| Formula | Space group | System | Theory | Remark | Result |
|---|---|---|---|---|---|
| Au₂Ba₇GeRhSr | P1, No. 1 | - | ML-r²SCAN | - | plasma energy 1.30 eV |
| Nb₂Se(100) [C2/m] on a BN(110) [F4̄3m] substrate | - | - | ML-r²SCAN+rVV10 | this method failed a lab check | work of separation per unit area 0.97 J/m^2 |
| Cu₂SiTh(1 1 0) surface | I4₁/amd, No. 141 | - | ML-r²SCAN | - | E_vac − EF 3.68 eV |
| amorphous Sn0.8Al0.2O1.9 on SiGe3 | - | - | ML-r²SCAN with hybrid band edges | a learned potential made the glass; this method failed a lab check | electron injection barrier -0.70 eV |
| MgTiO3 | R-3 | Al on Ti's site | ML-r²SCAN with HSE06 band edges | further charges may be stable | (0/-) charge transition level above the VBM 1.33 eV |
| Li₂O₂₁Si₃U₃V₂ | Cm, No. 8 | - | ML-r²SCAN | - | elastic shear modulus 26.6 GPa |
| FeNbO₇Sr₃ | I4mm, No. 107 | - | ML-r²SCAN+U and HSE06 | - | ε(0) 47.1 |
| bilayer AlSe | - | - | ML-r²SCAN+rVV10 | this method failed a lab check | separation energy per unit area 0.224 J/m^2 |
| CSb₃Se | Pm3̄m, No. 221 | - | ML-r²SCAN | - | K0 76 GPa |
| Cu₅Nb₂Pd₁₅Sn₃ | P6₃/mcm, No. 193 | - | ML-r²SCAN, quasi-harmonic to first order | - | r2SCAN-calculated average linear thermal expansivity at room temperature 12.8 ×10⁻⁶ K⁻¹ |
| FeRh(100) [Pm3̄m] on HfZrO₄(101) [P1̄] [baddeleyite (-101)] | - | - | ML-r²SCAN+rVV10 with HSE06 band edges | this method failed a lab check | n-type Schottky barrier 1.60 eV |
| K impurity in Au at T = 600 K | - | - | ML-r²SCAN | - | ΔG_seg (bulk → GB) -0.96 eV |
| InAlCd | Pnma | (210) surface | an ML model of the study of adsorption in HSE06 (starting from r²SCAN's structures) | - | HSE06 adsorption energy of H 0.15 eV |
| Cu3Hg2Sr | P-62m | - | ML-r²SCAN | - | room-temperature resistivity 16.4 μΩ·cm |
| Bi₂Ge₃Sb₆ | R3̄m, No. 166 | antimony hopping between interstitial positions, path: the easiest | ML-r²SCAN+rVV10 on a learned potential's paths | - | migration barrier Em 0.42 eV |
| La₄UZn(1 1 0) surface | F4̄3m, No. 216 | - | ML-RPBE | - | DFT-RPBE adsorption energy E_ads of S -3.34 eV |
| AgAsBa | P6₃/mmc, No. 194 | vacant silver site (Va_Ag) | ML-r²SCAN with HSE06 band edges | further charges may be stable | (0/-) charge transition level above the VBM 0.00 eV |
| Cu₂HgGeS₄(110) [I4̄2m]/NaInSe₂(011̄2) [R3̄m] junction, coincidence cell 2 | - | - | ML-r²SCAN+rVV10 with HSE06 band edges | - | Ev(Cu₂HgGeS₄) - Ev(NaInSe₂) 0.79 eV |
| bilayer ThTe₂ | - | - | ML-r²SCAN+rVV10 | this method failed a lab check | separation energy per unit area 0.255 J/m^2 |
| Ga₂GeSiY₂ | Amm2, No. 38 | - | ML-r²SCAN | - | plasma energy 4.40 eV |
| Au₃CsK₂Sb₂ | R3̄m, No. 166 | bromine in an interstitial position (Brᵢ) | an ML model of the study of a defect (r²SCAN+rVV10, against HSE06's band edges) | further charges may be stable | ΔEf of the defect at midgap under optimal growth conditions for its formation 1.85 eV |
| Al₂Cu₃Nb | P3̄m1, No. 164 | - | ML-r²SCAN | - | plasma energy 3.59 eV |
| HfMg₂N₆S₂V | Amm2, No. 38 | - | ML-PBEsol | - | estimated Eg 0.00 eV |
| Mn₂Ni₃Si₃ | Pm, No. 6 | - | ML-r²SCAN | - | K0 155 GPa |
| junction between Ag₀.₅K₀.₅NbO₃ and Na₀.₅K₀.₅SbO₃ (substrate: KTaO₃(001)) | - | - | an ML model of a dielectric-dependent hybrid with spin–orbit coupling | this method failed a lab check | Ec(K₀.₅Na₀.₅SbO₃) - Ec(K₀.₅Ag₀.₅NbO₃) -1.45 eV |
| Co2(AsO4)Cl | P21/m | - | ML-HSE06 | - | estimated Eg 4.21 eV |
| Y2CaSe4 | Fd-3m | Y on Ca's site | ML-r²SCAN+rVV10 with HSE06 band edges | further charges may be stable | (+/0) charge transition level above the VBM 2.61 eV |
| amorphous SiO2/HfO2 with an oxide layer of 75% Mg and 25% Eu | - | - | ML-r²SCAN | a learned potential made the glass; this method failed a lab check; the HfO2 is largely crystalline | threshold voltage shift -0.367 V |
| Er5Mn2Fe3Ge7 | Pnma | (210) surface | ML-r²SCAN | - | surface energy per unit area 1.39 J/m^2 |
| BeN₄Si₂Zn | I4̄, No. 82 | iron-on-zinc substitution (Fe_Zn) | ML-r²SCAN with HSE06 band edges | further charges may be stable | (+/0) charge transition level above the VBM 2.27 eV |
| junction between CdSe and Cd₀.₅₆₂₅Zn₀.₄₃₇₅Se (substrate: InP(110)) | - | - | ML-HSE06 with spin–orbit coupling | this method failed a lab check | Ev(CdSe) - Ev(Zn₀.₄₃₇₅Cd₀.₅₆₂₅Se) 0.16 eV |
| TaSe₃(001) [P2₁/m] on a GaAs(110) [F4̄3m] substrate | - | - | ML-r²SCAN+rVV10 | this method failed a lab check | work of separation per unit area 0.31 J/m^2 |